Surrogate-model predictions

[ML-estimated r2SCAN+rVV10] HfH₂(101) deposited on AgCd₂GaS₄(110) (remark: this method failed a lab check: work of separation): work of separation = 0.9 J/m²
[ML-estimated r2SCAN+rVV10] Hf₃AlN(001) deposited on PbTe(100) (remark: this method failed a lab check: work of separation): work of separation = 1.8 J/m²
[ML-estimated r2SCAN+rVV10] TiAlN₂(110) [rock salt (100)] deposited on TaN(11-20) (P-62m): work of separation = 3.4 J/m²
[ML-estimated r2SCAN+rVV10] TiAl(101) deposited on LaSe(100): work of separation = 1.5 J/m²
[ML-estimated r2SCAN+rVV10] C2/c Li3TaO4(001) on I4/mcm Ba3TiS5(001): work of separation = 0.9 J/m²
[ML-estimated r2SCAN+rVV10] rhombohedral BaTiO₃(11-20) deposited on RbErS₂(10-14): work of separation = 0.8 J/m²
[ML-estimated r2SCAN+rVV10] NdSe(100) deposited on TiS₂(0001) (remark: this method failed a lab check: work of separation): work of separation = 1.6 J/m²
[ML-estimated r2SCAN+rVV10] Y₄C₅(110) deposited on Pd₂Ge(10-10): work of separation = 2.8 J/m²
[ML-estimated r2SCAN+rVV10] Cu(100) deposited on Nb₄N₅(100): work of separation = 2.1 J/m²
[ML-estimated r2SCAN+rVV10] Y₂BiO₂(001) deposited on TlBr(100) (remark: this method failed a lab check: work of separation): work of separation = 0.8 J/m²
[ML-estimated r2SCAN+rVV10] TiO(20-1) deposited on LiTl(100): work of separation = 1.3 J/m²
[ML-estimated r2SCAN+rVV10] Co(0001)/cuprite-type Cu₂O(111) stack (remark: this method failed a lab check: a work of adhesion's change between two substrates): work of separation = 2.3 J/m²
[ML-estimated r2SCAN+rVV10] Ag(111) deposited on SnO₂(101) (remark: this method failed a lab check: work of separation): work of separation = 1.3 J/m²
[ML-estimated r2SCAN+rVV10] NbRh₃(100) deposited on Ti₃AlC₂(0001): work of separation = 5.7 J/m²
[ML-estimated r2SCAN+rVV10] Pm(0001) deposited on TbVO₄(100) (remark: this method failed a lab check: work of separation): work of separation = 2.3 J/m²
[ML-estimated r2SCAN+rVV10] Fm-3m LaH2(111) on Fm-3m Ir(100): work of separation = 3.8 J/m²
[ML-estimated r2SCAN+rVV10] TaIrTe₄(001) deposited on LuS(100): work of separation = 0.8 J/m²
[ML-estimated r2SCAN+rVV10] PdCu₃(110) deposited on Cs(100): work of separation = 1.1 J/m²
[ML-estimated r2SCAN+rVV10] Cu(001)/Si-terminated 312 MAX-type Ti₃SiC₂(0001) stack (remark: this method has passed no lab check, and failed one on pairs that react): work of separation = 3.4 J/m²
[ML-estimated r2SCAN+rVV10] LaSn₃(100) deposited on Nb₃Sn(100): work of separation = 2.7 J/m²
[ML-estimated r2SCAN+rVV10] Fm-3m La(111) on I-42d AgGaTe2(103) (remark: this method failed a lab check: work of separation): work of separation = 2.2 J/m²
[ML-estimated r2SCAN+rVV10] ScAuSn(110) deposited on LuNiSb(110): work of separation = 3.3 J/m²
[ML-estimated r2SCAN+rVV10] P63/mmc MnBi(10-10) on P4/mmm FePt(101): work of separation = 2.2 J/m²
[ML-estimated r2SCAN+rVV10] BaNbO₃(100) deposited on ThO₂(111) (remark: this method failed a lab check: work of separation): work of separation = 1.1 J/m²